Estimated by a model fitted to DFT

Task: estimate the ML-DFT-HSE06 result for the complex formed by a tin-on-carbon substitution and a phosphorus-on-carbon substitution (SnC–PC) in 4H-SiC [P63mc] (remark: shallow levels aren't counted).
Answer: E_CBM - E(+2/+1) 2.69 eV